Estimated by a model fitted to DFT

Task: estimate the ML-r2SCAN result for In migration by the interstitial mechanism in ZrO2 (P42/nmc) (tetragonal, charge +3).
Answer: migration barrier 1.77 eV

Q: What does estimated HSE06 give for Ta migration by the interstitial mechanism in CdTe (F-43m) (zinc-blende, charge +3)?
A: The migration barrier is 1.37 eV.

Task: estimate the ML-estimated r2SCAN result for Se migration by the vacancy mechanism in BN (F-43m) (zinc-blende, on N's site, paired with a vacancy of N, charge -2).
Answer: migration barrier 7.2 eV

Task: estimate the ML-predicted r2SCAN result for Coᵢ diffusion in zinc-blende gallium(III) arsenide (neutral charge state).
Answer: migration barrier 0.31 eV